Surrogate-model predictions for materials that may not exist (not simulated directly)

[ML-HSE06+SOC] AlAs1−xSbx (x = 0.9375)/In0.4375Ga0.5625As0.375Sb0.625, pseudomorphic on In0.125Al0.875Sb(001) (remark: this method failed a lab check): conduction band offset (In0.4375Ga0.5625As0.375Sb0.625 relative to AlAs0.0625Sb0.9375) = -0.99 eV
[ML-HSE06+SOC] InxGa1−xAs (x = 0.6875)/Al0.25Ga0.75As0.625Sb0.375, pseudomorphic on GaAs(001) (remark: this method failed a lab check): conduction band offset (Al0.25Ga0.75As0.625Sb0.375 relative to In0.6875Ga0.3125As) = 0.83 eV
[ML-HSE06+SOC] InP/AlAs, pseudomorphic on InP(001) (remark: this method failed a lab check): conduction band offset (AlAs relative to InP) = 0.33 eV
[ML-HSE06+SOC] Si0.15625Ge0.84375/Si0.625Ge0.375 on Ge0.875Sn0.125(001) (remark: this method failed a lab check): conduction band offset (Si0.625Ge0.375 relative to Si0.15625Ge0.84375) = -0.43 eV
[ML-HSE06+SOC] InxGa1−xP (x = 0.8125)/CdxMg1−xS (x = 0.8125), pseudomorphic on GaAs0.4375Sb0.5625(110) (remark: this method failed a lab check): conduction band offset (Cd0.8125Mg0.1875S relative to In0.8125Ga0.1875P) = 0.01 eV
[ML-HSE06+SOC] In0.5625Al0.4375As/Zn0.625Cd0.375Se on GaAs(001) (remark: this method failed a lab check): conduction band offset (Zn0.625Cd0.375Se relative to In0.5625Al0.4375As) = -0.29 eV
[ML-HSE06+SOC] In0.25Al0.75As0.8125P0.1875/In0.1875Ga0.8125As0.3125P0.6875, pseudomorphic on GaAs(110) (remark: this method failed a lab check): conduction band offset (In0.1875Ga0.8125As0.3125P0.6875 relative to In0.25Al0.75As0.8125P0.1875) = 0.04 eV
[ML-HSE06+SOC] CdS/In0.25Al0.5625Ga0.1875As, pseudomorphic on InP(001) (remark: this method failed a lab check): conduction band offset (In0.25Al0.5625Ga0.1875As relative to CdS) = 0.66 eV